Estimated by a model fitted to DFT

crystal; theory; ideal work of separation (W_sep) [J/m2]
film of cubic RhSi(100) on face-centered cubic Ni(111); estimated r2SCAN+rVV10; 3.65
film of SiO2(110) [I-42d] on cubic BeS(110); estimated r2SCAN+rVV10; 1.31